Estimates for ideal, clean interfaces

* D022 NbGa3 (112)/cubic LaNi2 (110) junction: estimated r2SCAN+rVV10 separation work 2.96 J/m²
* P4/mmm PdHg(110) on P-3m1 Er2O2Se(0001): estimated r2SCAN+rVV10 (remark: this method failed a lab check: work of separation) separation work 0.73 J/m²
* tetragonal MgF2 (110)/cubic ZrO2 (110) junction: estimated r2SCAN+rVV10 separation work 1.05 J/m²
* Rh(111) on Ta2O5(100) (B-type pentoxide structure): estimated r2SCAN+rVV10 (remark: this method failed a lab check: a work of adhesion's change between two substrates) ideal work of separation (W_sep) 1.25 J/m²
* Al3Sc (111) bonded to rock salt-structured MgO (001): estimated r2SCAN+rVV10 (remark: this method failed a lab check: a work of adhesion's change between two substrates) ideal work of separation (W_sep) 0.67 J/m²
* rock-salt ThSe (100)/orthorhombic Sb2Se3 (101) junction: estimated r2SCAN+rVV10 (remark: this method failed a lab check: work of separation) separation work 1.13 J/m²
* Cmcm TiSi2(010) on Fm-3m RbF(100): estimated r2SCAN+rVV10 (remark: this method failed a lab check: work of separation) separation work 0.53 J/m²
* La(111) on WO3(010) (monoclinic tungsten trioxide structure): estimated r2SCAN+rVV10 (remark: this method failed a lab check: a work of adhesion's change between two substrates) ideal work of separation (W_sep) 3.11 J/m²
* tetragonal TaMoN (001)/orthorhombic AuSn4 (010) junction: estimated r2SCAN+rVV10 separation work 1.05 J/m²
* cubic TmMg (110)/B2 PrMg (100) junction: estimated r2SCAN+rVV10 separation work 1.71 J/m²
* rhombohedral Pt2Te3 (0001)/tetragonal FeNi (001) junction: estimated r2SCAN+rVV10 separation work 1.47 J/m²
* Fm-3m NiSi2(111) on Pnma MoO3(100): estimated r2SCAN+rVV10 (remark: this method failed a lab check: work of separation) separation work 1.41 J/m²
* tetragonal Sn (100)/monoclinic Ir4Si5 (001) junction: estimated r2SCAN+rVV10 separation work 1.94 J/m²
* tetragonal FePt (100)/cubic ZrOS (110) junction: estimated r2SCAN+rVV10 (remark: this method failed a lab check: work of separation) separation work 1.72 J/m²
* I4/mmm Pt2Si(112) on I-42d AgAlSe2(101): estimated r2SCAN+rVV10 (remark: this method failed a lab check: work of separation) separation work 1.25 J/m²
* fcc Pt (100)/hexagonal WSe2 (0001) junction: estimated r2SCAN+rVV10 (remark: this method failed a lab check: work of separation) separation work 1.37 J/m²
* cubic TiRu (110)/pyrochlore Bi2Ru2O7 (100) junction: estimated r2SCAN+rVV10 separation work 3.75 J/m²
* L21 Co2FeAl (110)/hexagonal LaGa2 (10-12) junction: estimated r2SCAN+rVV10 separation work 2.55 J/m²
* Fm-3m ThN(111) on Fd-3m ScNi2(111): estimated r2SCAN+rVV10 separation work 3.9 J/m²
* rhombohedral NaInS2 (10-14)/tetragonal InGaP2 (001) [zincblende (100)] junction: estimated r2SCAN+rVV10 separation work 0.84 J/m²
* cubic Ba2MgWO6 (100)/spinel ZnCr2O4 (100) junction: estimated r2SCAN+rVV10 separation work 2.07 J/m²
* rhombohedral IrF3 (01-12)/orthorhombic Si2N2O (110) junction: estimated r2SCAN+rVV10 separation work 2.29 J/m²
* Fm-3m Co2FeAl(110) on Pm-3m LiTl(110): estimated r2SCAN+rVV10 separation work 1.99 J/m²
* trigonal HfTe2 (0001)/hexagonal MoTe2 (0001) junction: estimated r2SCAN+rVV10 (remark: this method failed a lab check: work of separation) separation work 0.28 J/m²
* Pa-3 RuTe2(110) on Pnnm CaBr2(010): estimated r2SCAN+rVV10 separation work 0.59 J/m²
* orthorhombic ScGe (111)/monoclinic Cu2SiSe3 (010) junction: estimated r2SCAN+rVV10 (remark: this method failed a lab check: work of separation) separation work 1.37 J/m²
* hexagonal Be (0001)/η′-Cu6Sn5 (110) junction: estimated r2SCAN+rVV10 separation work 1.98 J/m²
* Fm-3m Au(111) on P21 HfZrO4(10-2) [ferroelectric hafnia (210)]: estimated r2SCAN+rVV10 (remark: this method failed a lab check: work of separation) separation work 0.88 J/m²
* cubic InSb (100)/cubic YNiBi (100) junction: estimated r2SCAN+rVV10 separation work 1.83 J/m²
* rutile IrO2 (100)/monoclinic BaBiO3 (111) junction: estimated r2SCAN+rVV10 (remark: this method failed a lab check: work of separation) separation work 2.22 J/m²
* hexagonal MoC (11-20)/A15 Nb3Au (111) junction: estimated r2SCAN+rVV10 separation work 4.6 J/m²
* rhombohedral Bi (01-15)/cubic NbC (100) junction: estimated r2SCAN+rVV10 separation work 0.76 J/m²